Output of a DFT surrogate for known or invented materials (not simulated directly)

* NaBiFeNbO6 (R3, rhombohedral): ML-r2SCAN+U, with HSE06's ε∞ ε(0) 38.9
* GeTeSe4 (P-3): ML-r2SCAN and r2SCAN+rVV10 ε(0) 27.4
* AgRhF4 (Cmcm): ML-r2SCAN+U and HSE06 ε(0) 5.72
* Rb2LiCeF6 (Fm-3m, cubic): ML-r2SCAN+U+rVV10 and HSE06 ε(0) 9.7
* TlBiSe2 (R-3m, rhombohedral): ML-DFT-r2SCAN ε(0) 90
* CsGeBr3 (Ima2): ML-r2SCAN and r2SCAN+rVV10 ε(0) 14.6
* MgLu4Al7Nb3O24 (Pm, monoclinic): ML-DFT-r2SCAN ε(0) 20.4
* La3GaO6 (Cmc21): ML-r2SCAN+rVV10 ε(0) 16.5
* Ta3Ga2Rh3O15 (P21/c): ML-PBE0 ε(0) 18.6
* CaNd4Ti2O11 (C2/c): ML-DFT-r2SCAN ε(0) 24.1
* Lu3O3(OH)Se (R-3m): ML-r2SCANh ε(0) 15.5
* Sr2FeMnAsO3 (P4/nmm, tetragonal): ML-r2SCAN and PBEsol+U ε(0) 22.5